These calculated values have been blurred a little, so none is exact.

For C on O's site next to N on O's site in monoclinic HfO2 (P21/c) (remark: a level of C_O–N_O may be missing), the complex binding energy (energy cost of separating the pair) for C_{O}²⁻ + N_{O}¹⁻ ⇌ (C_{O}-N_{O})³⁻ at the approximate r2SCAN meta-GGA level of theory is 0.11 eV.
The approximate r2SCAN+rVV10 with HSE06 band edges number for the valence band offset E_v(SnSe) − E_v(InSe) of a bilayer with InSe on top of SnSe (remark: this method failed a lab check: barrier for holes) is about 1.57 eV.
We consider Au-doped hcp-Co at 650 K, for which the approximate r2SCAN meta-GGA minimum segregation energy is -0.35 eV.
The entry for the gallium dopant replacing germanium at site 3 of atomic plane 5 (coordinated by 3 Ge and 1 Si) at the interface between Si0.5Ge0.5 and amorphous Ti0.50(Si,Ge)0.50, sample 9 records the approximate HSE06 + SOC ΔSBH for electrons as about 0.9 eV.
We consider Cu2ZnGeSe4 (101) covered by YNi2 (110) (remark: this method failed a lab check: a barrier's change between two metals on one substrate), for which the approximate r2SCAN+rVV10 with HSE06 band edges Schottky barrier Φ_p is about 0.48 eV.
Question: For a bilayer with MoxW1−xTe2 (x = 0.5) on top of PtSeTe (remark: this method failed a lab check: barrier for holes), what is the valence band offset E_v(PtSeTe) − E_v(Mo0.5W0.5Te2) in approximate r2SCAN+rVV10 with HSE06 band edges? Answer: 0.15 eV.
Checked the approximate r2SCAN+rVV10 with HSE06 band edges valence band offset E_v(PbFI) − E_v(Cu2WS4) for a bilayer with Cu2WS4 on top of PbFI (remark: this method failed a lab check: barrier for holes) and got about -0.5 eV.
Evaluating the energy of partitioning from In0.5Ga0.5P into In0.5Al0.5P for the In0.5Al0.5P/In0.5Ga0.5P(001) heterojunction with an interfacial Se_P defect (2D concentration of 1.55×10¹⁴ atoms per cm²) with approximate r2SCAN meta-GGA gives about 0.1 eV.
For a system consisting of Na as an interstitial at the interface of Ge on Si(110) (1.59×10¹⁴ per cm²), the approximate HSE06 hybrid DFT segregation energy from bulk Si is about -0.29 eV.
If approximate HSE06 + SOC is used for P for Ge in plane 2 (site 3, with 2 Ge and 2 Si as neighbours) at a contact of amorphous Ti0.50(Si,Ge)0.50 on Si0.5Ge0.5, sample 9, the resulting ΔSBH for electrons is -0.1 eV.
If approximate r2SCAN+rVV10 with HSE06 band edges is used for the YSF (0001)/Zn3Mo2O9 (001) heterointerface, the resulting conduction band offset E_c(YSF) − E_c(Zn3Mo2O9) is about 0.88 eV.
The conduction band offset E_c(SnS2) − E_c(Zr3GeO8) that approximate r2SCAN+rVV10 with HSE06 band edges assigns to the SnS2 (0001)/Zr3GeO8 (101) heterointerface is -3.44 eV.
When Br migration by the interstitial mechanism in La2O3 (P-3m1, hexagonal, charge -1) is treated with approximate r2SCAN meta-GGA, the migration barrier in the (0 0 1) plane is 0.57 eV.
Method: approximate r2SCAN meta-GGA; property: change in band offsets (germanium relative to silicon); structure: lead occupying Ge or Si lattice sites at the interface of germanium on (001)-oriented silicon (2D concentration of 0.84×10¹⁴ atoms per cm²); value: about -0.03 eV.
The ΔSBH for electrons for P_Si at the a-Ti0.50Si0.50/Si interface (wide sample 6, layer 1, site 5, nearest neighbors: 1 Ti, 4 Si), according to approximate r2SCAN (VASP, relaxed), is -0.08 eV.
